Compound & Symmetry & System & Functional & Valence band maximum below the vacuum level [eV] \\
\hline
Ca2NiMoO6 & Fm-3m & (110) surface & ML-r2SCAN+U & 6.11 \\
CuZnO$_{3}$(31$\bar{1}$) & No. 5 & - & ML-r2SCAN+U+rVV10 & 6.36 \\
ZnFe$_{2}$Mo$_{3}$O$_{10}$(13$\bar{2}$) & No. 12 & - & ML-r2SCAN+U+rVV10 & 5.34 \\
SiCH3 & P-3 & (0001) surface & ML-r2SCAN+rVV10 & 4.22 \\
YBiOS2 & P4/nmm & (001) surface & ML-r2SCAN & 5.25 \\
CsRbYLuO4 & Pmma & (011) surface & ML-r2SCAN+rVV10 & 3.07 \\
CsK$_{2}$RbTiO$_{4}$(100) & No. 60 & - & ML-r2SCAN & 3.14 \\
Pa$_{3}$V$_{10}$Bi$_{5}$Pt$_{2}$O$_{40}$(11$\bar{2}$0) & No. 187 & - & ML-r2SCAN & 5.42 \\